Ca2Tl6As5IBr18 (space group Pna2_1) by ML-r2SCAN+rVV10 shifted to the HSE06 gap => birefringence in the long-wavelength limit 0.050
GaPSe4 (space group I-4), at 300 K by ML-r2SCAN+rVV10 => isochoric volumetric heat capacity 1.46 MJ/(m³ K)
CuSnAs2 (space group I-42d) by ML-DFT-r2SCAN => elastic constant C66 26.4 GPa
HfFeNi (space group Imma) by ML-DFT-r2SCAN => small-sphere absorption in water over the 700–1350 nm range 3.85 μm²/μm³